# Properties predicted by machine learning for real and hypothetical materials (not simulated directly)

Q: What does ML-r2SCAN+rVV10 give for the (100) surface of monoclinic Ba$_3$Sn$_3$PoSe$_4$S$_4$ (space group C2/c, monoclinic)?
A: The ionization potential is 5.06 eV.

Q: What does ML-r2SCAN+rVV10 with HSE06 band edges give for a VIr$_3$(100) (Pm-3m)/BP(110) (F-43m) Schottky contact, lattice match 2 (remark: this method failed a lab check)?
A: The electron barrier is 1.29 eV.

Task: estimate the ML-r²SCAN result for the NbIr/GaN(10-10) interface.
Answer: interface energy 1.43 J/m²

Q: What does ML-HSE06 give for monoclinic Ba$_3$SrSeO$_6$ (space group C2/m, monoclinic)?
A: The electronic permittivity is 3.79.